{"compound": "Cs2CdCoO4", "space_group": "P21", "method": "ML-r2SCAN+U", "remark": "without LO-TO splitting", "highest-frequency Γ mode without LO–TO splitting [cm⁻¹]": 698}
{"compound": "CaNiH₃BP₂O₁₀", "space_group": "C2/c, no. 15", "method": "ML-r2SCAN+U", "remark": "without LO-TO splitting", "highest-frequency Γ mode without LO–TO splitting [cm⁻¹]": 3606}
{"compound": "ZnSi2O5", "space_group": "C222", "method": "ML-r2SCAN+rVV10", "remark": "without LO-TO splitting", "highest-frequency Γ mode without LO–TO splitting [cm⁻¹]": 1166}
{"compound": "Sr₃CePmNbO₉", "space_group": "R3̄, no. 148", "method": "ML-r2SCAN", "remark": "without LO-TO splitting", "highest-frequency Γ mode without LO–TO splitting [cm⁻¹]": 755}
{"compound": "KNaEuTaO₅", "space_group": "P4/nmm, no. 129", "method": "ML-r2SCAN", "remark": "without LO-TO splitting", "highest-frequency Γ mode without LO–TO splitting [cm⁻¹]": 822}
{"compound": "FrMgCoF6", "space_group": "Imma", "method": "ML-r2SCAN+U", "remark": "without LO-TO splitting", "highest-frequency Γ mode without LO–TO splitting [cm⁻¹]": 591}
{"compound": "NiCrP2O7", "space_group": "R3", "method": "ML-r2SCAN+U", "remark": "without LO-TO splitting", "highest-frequency Γ mode without LO–TO splitting [cm⁻¹]": 1175}
{"compound": "Na₂CaMnF₆", "space_group": "R3, no. 146", "method": "ML-r2SCAN+U", "remark": "without LO-TO splitting", "highest-frequency Γ mode without LO–TO splitting [cm⁻¹]": 447}
{"compound": "Cr₂RuSe₄", "space_group": "P1̄, no. 2", "method": "ML-r2SCAN+rVV10", "remark": "without LO-TO splitting", "highest-frequency Γ mode without LO–TO splitting [cm⁻¹]": 300}
{"compound": "HgZnAu₂", "space_group": "Cm, no. 8", "method": "ML-r2SCAN+rVV10", "remark": "without LO-TO splitting", "highest-frequency Γ mode without LO–TO splitting [cm⁻¹]": 171}
{"compound": "Zr₂₁BiMo₄O₅₂", "space_group": "P1, no. 1", "method": "ML-r2SCAN", "remark": "without LO-TO splitting", "highest-frequency Γ mode without LO–TO splitting [cm⁻¹]": 782}
{"compound": "NaSrZn₂AgS₄", "space_group": "Cc, no. 9", "method": "ML-r2SCAN", "remark": "without LO-TO splitting", "highest-frequency Γ mode without LO–TO splitting [cm⁻¹]": 340}
{"compound": "Cs₃Ga₄AgS₄O₄", "space_group": "Pbca, no. 61", "method": "ML-r2SCAN", "remark": "without LO-TO splitting", "highest-frequency Γ mode without LO–TO splitting [cm⁻¹]": 758}
{"compound": "Al2WO5", "space_group": "C2", "method": "ML-r2SCAN", "remark": "without LO-TO splitting", "highest-frequency Γ mode without LO–TO splitting [cm⁻¹]": 850}
{"compound": "KCaLa(O2)F4", "space_group": "Cm", "method": "ML-r2SCAN", "remark": "without LO-TO splitting", "highest-frequency Γ mode without LO–TO splitting [cm⁻¹]": 891}
{"compound": "Cs2CN2", "space_group": "P63/mcm", "method": "ML-r2SCAN+rVV10", "remark": "without LO-TO splitting", "highest-frequency Γ mode without LO–TO splitting [cm⁻¹]": 2191}